Surrogate-model predictions

- Zr2Si (001) on V2B3 (010): ML-r2SCAN+rVV10 ideal work of separation 5.32 J/m^2
- LuIr2 (111) on NbB (001): ML-r2SCAN+rVV10 ideal work of separation 5.2 J/m^2
- ScPt3 (110) on Cu (111): ML-r2SCAN+rVV10 ideal work of separation 3.71 J/m^2
- Pnma PdGe(011) on Pnma Ru4Si3(001): ML-r2SCAN+rVV10 ideal work of separation 2.53 J/m^2
- TiGe2 (010) on ErSb (100): ML-r2SCAN+rVV10 ideal work of separation 1.21 J/m^2
- WC (11-20) on FeCo (110): ML-r2SCAN+rVV10 ideal work of separation 4.36 J/m^2
- tetragonal BaTiO3 (100) on OsP2 (101): ML-r2SCAN+rVV10 ideal work of separation 1.76 J/m^2
- LiZnN (100) on BAs (100): ML-r2SCAN+rVV10 ideal work of separation 3.17 J/m^2
- P63/mmc CrSb(0001) on I4/mcm TiSb2(112): ML-r2SCAN+rVV10 ideal work of separation 1.99 J/m^2
- CrO2 (101) on MgAu (110): ML-r2SCAN+rVV10 ideal work of separation 2.32 J/m^2
- BiF3 (100) on hexagonal CdSe (0001)A: ML-r2SCAN+rVV10 ideal work of separation 0.58 J/m^2
- Nb21S8 (100) on InGaO3 (0001): ML-r2SCAN+rVV10 (remark: this method failed a lab check: work of separation) ideal work of separation 2.66 J/m^2
- NiSi2 (110) on SrBi2Ta2O9 (100): ML-r2SCAN+rVV10 (remark: this method failed a lab check: work of separation) ideal work of separation 1.59 J/m^2
- ZrAl3 (101) on Zr5Al3C (10-11): ML-r2SCAN+rVV10 ideal work of separation 3.18 J/m^2
- antifluorite-structured Na2O (110) covered by Cu (001): ML-r2SCAN+rVV10 (remark: this method failed a lab check: a work of adhesion's change between two substrates) ideal work of separation 1.1 J/m^2
- K2PtS2 (011) on cubic CdSe (100): ML-r2SCAN+rVV10 ideal work of separation 0.69 J/m^2